Surrogate-model predictions

| crystal | symmetry | case | functional | remark | result |
|---|---|---|---|---|---|
| alpha-quartz GeO2 | P3121, trigonal | defect pair of beryllium replacing germanium and calcium replacing germanium | ML-HSE06 hybrid DFT | shallow levels aren't counted | (2-/3-) CTL above the VBM 4.22 eV |
| cuprite Cu2O | - | defect pair of aluminum replacing copper and tin replacing copper | ML-predicted HSE06 hybrid DFT | shallow levels aren't counted | (2+/+) CTL above the VBM 0.75 eV |
| α-quartz SiO2 | P3221 | interstitial F next to interstitial Li | estimated HSE06 hybrid DFT | shallow levels aren't counted | (0/2-) CTL above the VBM 7.61 eV |
| theta-Al2O3 | - | defect pair of germanium replacing aluminum and sulfur replacing oxygen | estimated HSE06 hybrid DFT | shallow levels aren't counted | (3+/+) CTL above the VBM 0.47 eV |